Within ML-r2SCAN+rVV10 with HSE06 band edges, O vacancy in N20H14O2 (space group P-1) (remark: further charges may be stable) is found to have a donor level (+/0) above Ev of 0.99 eV. Within ML-DFT-r2SCAN, amorphous W65Ti29P6 (remark: a learned potential made the glass) is found to have a density (d) of 13.99 g/cm3. Within an ML model of the study of a defect (r2SCAN, against HSE06's band edges), an interstitial sodium atom (Na_i) in GaAlO3 (gallium aluminum oxide) (space group R-3) (remark: further charges may be stable) is found to have a mid-gap defect formation energy in the most favourable chemical-potential limit of 3.38 eV. Within ML-r2SCAN+rVV10, amorphous Si0.97Zn0.03O1.97 (remark: a learned potential made the glass) is found to have a per-atom formation energy of -2.95 eV per atom. Within ML-r2SCAN+rVV10, NaMoO6 (space group Imm2) is found to have an estimated Eg of 2.00 eV. Ga3Na4Si3O12Cl sodalite was studied in ML-DFT-r2SCAN (remark: without LO-TO splitting), where its highest phonon wavenumber at q = 0 (without LO–TO splitting) equals 1034 1/cm. An interstitial nitrogen atom (N_i) in SrF2 (strontium fluoride) (space group Fm-3m) (at the defect's most favorable μ limit) was studied in ML-r2SCAN with HSE06 band edges (remark: further charges may be stable), where its formation energy for EF in the middle of the band gap equals 5.79 eV. The (001) surface of Ba2FeSbO6 (space group P21/c) was studied in ML-r2SCAN+U, where its γ_surf equals 1.11 J/m^2. the W(110)–B-ended rhombohedral MoB2-type MoB2(0001) interface was studied in ML-r2SCAN+rVV10 (remark: this method failed a lab check), where its work of separation W_sep equals 5.40 J/m^2. Within ML-DFT-r2SCAN, the Zn-Mg-Sn compound ZnMg5Sn (space group P4/mmm) is found to have an estimated Eg of 0.00 eV. P4/nmm ThOS(001) on F-43m CdS(110) was studied in ML-r2SCAN+rVV10 (remark: this method failed a lab check), where its work of separation W_sep equals 0.56 J/m^2. the Ga2O3(10-11) [R-3c]/SrTiO3(110) [Pm-3m] heterointerface was studied in ML-r2SCAN+rVV10 with HSE06 band edges, where its ΔEv (film relative to the substrate) equals -0.83 eV.